A fitted model's guesses for materials that may not exist (not first-principles results):

With ML-r2SCAN+rVV10, we obtain for a (010)-oriented surface of GaSi$_5$B$_{23}$ (Cm, No. 8) an IP of 4.79 eV. With ML-r²SCAN, we obtain for TiNb$_6$Mo intermetallic (Cmmm, No. 65) a heat of formation of 0.00 eV/atom. With ML-r2SCAN with HSE06 band edges, we obtain for titanium phosphide/silicon (111) (remark: this method failed a lab check) a φ$_{Bn}$ of 0.34 eV. With ML-r2SCAN+rVV10, we obtain for the Ta$_2$GaC (0001)/MgAu (110) interface, fit 2 (remark: this method failed a lab check) an interface separation energy of 3.25 J/m2. Calculations on Th$_2$Ca$_3$Ga$_5$Si$_5$ (thorium calcium gallium silicide) (R$\bar{3}$m, No. 166) with ML-r²SCAN yield an incompressibility of 72 GPa. Calculations on the (010) surface of Zn10Si2RuC6N10 (C2/c) with ML-r²SCAN yield an IP of 4.87 eV. Calculations on the junction between In$_{0.25}$Ga$_{0.75}$As$_{0.3125}$Sb$_{0.6875}$ and Ga$_{0.1875}$Al$_{0.8125}$Sb on a (001) AlSb substrate with ML-HSE06 with spin–orbit coupling (remark: this method failed a lab check) yield a valence-band edge of In$_{0.25}$Ga$_{0.75}$As$_{0.3125}$Sb$_{0.6875}$ above that of Al$_{0.8125}$Ga$_{0.1875}$Sb of 0.31 eV. Calculations on a neutral vacancy on the Be sublattice in LaBe$_2$Ge$_2$ (lanthanum beryllium germanide) (I4/mmm, No. 139) (in the beryllium-rich limit) with ML-r²SCAN yield a formation energy E$_f$ of -0.22 eV. With ML-r²SCAN, we obtain for a (12$\bar{2}$)-oriented surface of GdSiBO$_5$ (P2$_1$/c, No. 14) a surface energy γ of 0.96 J/m2. With an ML model of a dielectric-dependent hybrid with spin–orbit coupling, we obtain for the junction between BiLu$_{0.5}$Al$_{0.5}$O$_3$ and K$_{0.5}$Ag$_{0.5}$Ta$_{0.25}$Nb$_{0.75}$O$_3$ on a (001) NdScO$_3$ substrate (remark: this method failed a lab check) a conduction-band edge of K$_{0.5}$Ag$_{0.5}$Ta$_{0.25}$Nb$_{0.75}$O$_3$ above that of BiAl$_{0.5}$Lu$_{0.5}$O$_3$ of -0.83 eV. Calculations on a (001)-oriented surface of LaAl$_{47}$Si$_{16}$ (lanthanum aluminum silicide) (I4/mmm, No. 139) with ML-r²SCAN yield a vacuum work function of 4.34 eV. With ML-HSE06, we obtain for YSbCoO$_5$ (P$\bar{1}$, No. 2) an ε$_∞$ of 3.85. Calculations on a-Hf-Al-Ti-Nb-O (cation ratio Hf:Al:Ti:Nb = 29:25:25:21) with ML-r2SCAN+rVV10 (remark: a learned potential made the glass) yield a formation energy per atom of -3.31 eV/atom. Calculations on the (131) surface of Sc3Zn2Al (Cmmm) with ML-PBEsol yield a surface energy γ of 1.47 J/m2. Calculations on a-Zn$_{22.4}$Zr$_{19.9}$O$_{48.4}$N$_{9.2}$ with ML-r2SCAN with HSE06's shift (remark: a learned potential made the glass; this method failed a lab check) yield an estimated band gap energy by the Tauc method of 3.54 eV. Calculations on palladium (111)/Li-terminated lithium aluminate (101) with ML-r2SCAN+rVV10 with HSE06 band edges yield a φ$_{Bn}$ of 3.38 eV. Calculations on amorphous arsenic-selenium-sulfur (17 at.% As, 68 at.% Se and 15 at.% S) with ML-r2SCAN+rVV10 (remark: a learned potential made the glass) yield a formation energy per atom of 0.04 eV/atom. Calculations on a (201)-oriented surface of Mn$_3$Mo$_3$HO$_{15}$ (P$\bar{1}$, No. 2) (from the bulk band edges) with ML-r²SCAN yield an IP of 7.47 eV. With an ML model of a dielectric-dependent hybrid with spin–orbit coupling, we obtain for the junction between β-Al$_{0.75}$In$_{0.5}$Ga$_{0.75}$O$_3$ and β-Ga$_{1.75}$In$_{0.25}$O$_3$ on a (010) β-Al$_{0.75}$Ga$_{1.25}$O$_3$ substrate (remark: this method failed a lab check) a valence-band edge of β-Al$_{0.75}$In$_{0.5}$Ga$_{0.75}$O$_3$ above that of β-In$_{0.25}$Ga$_{1.75}$O$_3$ of 0.10 eV. Calculations on the (130) surface of Al4GaC2 (Cmcm) with ML-r2SCAN+rVV10 yield a vacuum work function of 4.10 eV. Calculations on migration of the K vacancy in KAgNi$_2$F$_6$ (potassium silver nickel fluoride) (P4/mmm, No. 123) (ion charge: 2, path: the easiest) with ML-HSE06 on a learned potential's paths yield a barrier height for migration of 1.53 eV. With ML-r²SCAN, we obtain for the (100) surface of HfMg24Ni7O32 (P4/mmm) a surface energy γ of 1.05 J/m2. With ML-r²SCAN, we obtain for RaHfO$_3$ (radium hafnium oxide) (I4/mcm, No. 140) an electron effective mass of 0.50 m_e. Calculations on the ScNiSb (110)/zinc germanium arsenide (110) heterojunction with ML-r2SCAN+rVV10 with HSE06 band edges yield a valence-band edge of ScNiSb above that of ZnGeAs$_2$ of 0.40 eV. Calculations on La$_2$Ni$_2$Zn intermetallic (Immm, No. 71) with ML-r²SCAN yield an incompressibility of 72 GPa. Calculations on Sr$_2$Nd$_2$VCo$_3$O$_{12}$ (I4/mmm, No. 139) with ML-r2SCAN+U yield an electron effective mass of 1.26 m_e. Calculations on MgLa2GeN4 (I-42m) with ML-HSE06 with spin-orbit coupling where it matters, over all directions yield an electron effective mass of 0.63 m_e. With ML-r²SCAN, we obtain for phosphorus dioxide fluoride (P$\bar{6}$m2, No. 187) an incompressibility of 16.2 GPa. With ML-r2SCAN+rVV10, we obtain for Ca(001) on BaO-ended BaZrO3(001) (cubic perovskite structure) (remark: this method failed a lab check) a work of interfacial separation per unit area of 0.80 J/m2. With ML-r2SCAN with HSE06 band edges, we obtain for Ge on Ga's site in ZnCoGaO4 (R3m) (in the growth that favours it most) (remark: further charges may be stable) a defect formation energy at mid-gap of 0.06 eV. With ML-r2SCAN+rVV10 with HSE06 band edges, we obtain for R-3m TlBiS2(01-12) on P4mm BaTiO3(110), fit 3 a valence-band edge of TlBiS$_2$ above that of BaTiO$_3$ of 2.39 eV. Calculations on Ti$_3$Hf/a-HfSiO$_4$, interfacial oxygen 7 nm⁻² with ML-r²SCAN (remark: a learned potential made the glass; this method failed a lab check) yield an eWF of 3.96 eV.